Estimates, from a fitted model

Columns: ML-estimated Young modulus [gigapascals]; ML-estimated enthalpy of formation [eV/atom]; ML-estimated average volume per atom [Å³]; ML-estimated melting point [K]
YNi2.79Fe0.21 intermetallic (R-3m, No. 166) | 154, -0.36, 14.65, 1500
Cr5Si (chromium silicide) | 318, -0.16, 11.76, 1900
Ti7Nb3N3O7 | 308, -2.4, 11.00, 2200
Ni12B5 (nickel boride) | 240, -0.26, 9.04, 1400
Er0.4002Sc0.2668Tm0.667Lu0.667Ge2O7 | 162, -2.9, 13.01, 1900
Ti0.8Ta0.2C (titanium tantalum carbide) | 490, -1.0, 10.57, 3400
Ti0.86Zr0.14B2 | 555, -1.1, 8.84, 3300
Co0.8Si0.2 (cobalt silicide) | 207, -0.25, 10.95, 1400
TaTiCo intermetallic | 193, -0.27, 14.97, 1700
CdO2 (cadmium oxide) | 110, -0.8, 12.43, 1300
LuVB4 (lutetium vanadium boride) | 458, -0.79, 9.62, 2600
Cd4Cr6TeN12 | 188, -0.29, 12.27, 1600
Eu3InCo6As7 (europium indium cobalt arsenide) | 104, -0.66, 18.16, 1400
Ti0.65Zr0.35B2 (titanium zirconium boride) | 552, -1.1, 9.14, 3400
Ti0.66W0.34C (titanium tungsten carbide) | 523, -0.74, 10.26, 3100
CaB2H13Se3 | 21.9, -0.30, 12.04, 550
Zr2Se0.8S0.2 | 157, -1.1, 20.1, 2100
Ta0.1Fe0.9 intermetallic | 221, -0.05, 12.38, 1700
Co0.3Au0.7 intermetallic (Fm-3m, No. 225) | 112, 0.09, 15.23, 1200
SmS0.75Se0.25 (Fm-3m, No. 225) | 90, -2.2, 23.8, 2300
Ba3Yb4Co4SeO18 | 133, -2.5, 13.12, 1700
HfZrTaNbCuC5 (Fm-3m, No. 225) | 362, -0.64, 11.56, 2600
Ta2TiPd3W4 intermetallic | 243, -0.19, 15.88, 2100
InFe3N (indium iron nitride) | 243, -0.08, 11.72, 1300
BaMnN2 (barium manganese nitride) | 108, -0.72, 16.15, 1500
Ge2O3 | 70, -1.8, 13.93, 1000
GdB0.8Rh3C0.2 (Pm-3m) | 182, -0.70, 14.46, 1800
TaFe3 intermetallic | 240, -0.10, 12.76, 1900
Zn0.04Cd0.96Ni intermetallic | 114, -0.07, 14.96, 1200
Ti0.83W0.17C (titanium tungsten carbide) | 495, -0.8, 10.33, 3200
Zr0.05W0.95C (zirconium tungsten carbide) | 600, -0.21, 10.57, 3200
Tb3Nb0.25Ta0.75O7 | 200, -3.7, 13.45, 2400